These calculated values have been blurred a little, so none is exact

We ran approximate HSE06 on a defect pair of a magnesium-on-hafnium substitution and a gallium-on-hafnium substitution (MgHf–GaHf) in ordered Hf0.5Zr0.5O2 (#7) (an ordered alloy) (remark: the host may rearrange around Ga_Hf–Mg_Hf(-1)) and found that its transition level (-3/-1) above Ev is 1.62 eV.
When a tin-site vacancy (VSn) in tetragonal rutile O2Sn is calculated with approximate HSE06 (remark: the host may rearrange around v_Sn(-1); v_Sn can rearrange into a lower defect), the transition level (-3/-1) above Ev is 2.18 eV.